Q: What does ML-r2SCAN with HSE06 band edges give for antisite Nb on the O sublattice (Nb(O)) in AlNb8B7O32 in I-42m (remark: further charges may be stable)?
A: The transition level ε(+/0) measured from the VBM is 3.49 eV.

Task: estimate the ML-r2SCAN with HSE06 band edges result for antisite Mg on the Na sublattice (Mg(Na)) in sodium magnesium hydride (Na2MgH4) in I4/mmm (remark: further charges may be stable).
Answer: transition level ε(+/0) measured from the VBM 3.96 eV

Task: estimate the ML-HSE06 result for Co on Ga's site in GaN in P63mc (remark: further charges may be stable).
Answer: transition level ε(+/0) measured from the VBM 0.24 eV

Q: What does ML-DD-RSH-CAM give for F vacancy in Ca3Ga2F12 in Pnnm (remark: further charges may be stable)?
A: The transition level ε(+/0) measured from the VBM is 8.97 eV.

Task: estimate the ML-r2SCAN+rVV10 with HSE06 band edges result for Cl incorporated on the Te sublattice (Cl(Te)) in lutetium silver telluride (LuAgTe2) in P-421m (remark: further charges may be stable).
Answer: transition level ε(+/0) measured from the VBM 1.44 eV

Q: What does ML-HSE06 give for Nd on Au's site in Ag3AuSe2 in R32 (remark: further charges may be stable; 4f levels left out)?
A: The transition level ε(+/0) measured from the VBM is 1.01 eV.

Task: estimate the ML-r2SCAN with HSE06 band edges result for a N vacancy (V(N)) in scandium indium nitride (ScIn7N8) in Cm (remark: further charges may be stable).
Answer: transition level ε(+/0) measured from the VBM 1.23 eV

Q: What does ML-DD-RSH-CAM give for Cl incorporated on the S sublattice (Cl(S)) in CdGa2SeS3 in P1 (remark: further charges may be stable)?
A: The transition level ε(+/0) measured from the VBM is 3.08 eV.